According to ML-r2SCAN+rVV10 shifted to the HSE06 gap, BaCa2N2 (space group No. 164) has an onset of direct absorption at 1 per μm of 2.51 eV.
At the ML-r2SCAN shifted to the HSE06 gap level, Na4CdOF4 (space group No. 123) shows an onset of direct absorption at 1 per μm of 4.00 eV.
At the ML-r2SCAN shifted to the HSE06 gap level, Y7MoSi8O28 (space group No. 1) shows an onset of direct absorption at 1 per μm of 5.11 eV.
According to ML-r2SCAN shifted to the HSE06 gap, TlBiIF3 (space group No. 12) has an onset of direct absorption at 1 per μm of 3.55 eV.
According to ML-r2SCAN+rVV10 shifted to the HSE06 gap, BaMg3SnTe5 (space group No. 31) has an onset of direct absorption at 1 per μm of 2.28 eV.
According to ML-r2SCAN shifted to the HSE06 gap, stannite copper cobalt tin selenide has an onset of direct absorption at 1 per μm of 1.12 eV.
At the ML-r2SCAN+rVV10 shifted to the HSE06 gap level, Rb2ZrBr8 (space group C2/m) shows an onset of direct absorption at 1 per μm of 3.20 eV.
At the ML-r2SCAN+rVV10 shifted to the HSE06 gap level, NiAs2Se4 (space group No. 12) shows an onset of direct absorption at 1 per μm of 1.22 eV.
According to ML-r2SCAN+rVV10 shifted to the HSE06 gap, Hf6IrMo11O48 (space group No. 8) has an onset of direct absorption at 1 per μm of 2.46 eV.
At the ML-r2SCAN shifted to the HSE06 gap level, K3NaZn2Sn2 (space group No. 6) shows an onset of direct absorption at 1 per μm of 1.02 eV.
According to ML-r2SCAN+rVV10 shifted to the HSE06 gap, AcLaAt4HCl (space group No. 4) has an onset of direct absorption at 1 per μm of 3.60 eV.
At the ML-r2SCAN shifted to the HSE06 gap level, GaTlO3 (space group No. 62) shows an onset of direct absorption at 1 per μm of 2.06 eV.
At the ML-r2SCAN shifted to the HSE06 gap level, Na40Zr2Sn3As20 (space group No. 212) shows an onset of direct absorption at 1 per μm of 1.51 eV.
At the ML-r2SCAN+rVV10 shifted to the HSE06 gap level, Tl8AtIBr6 (space group No. 65) shows an onset of direct absorption at 1 per μm of 2.48 eV.
According to ML-r2SCAN+rVV10 shifted to the HSE06 gap, Rb2BaBr4 (space group No. 217) has an onset of direct absorption at 1 per μm of 5.65 eV.
According to ML-r2SCAN shifted to the HSE06 gap, ZnBePF (space group P4/nmm) has an onset of direct absorption at 1 per μm of 3.39 eV.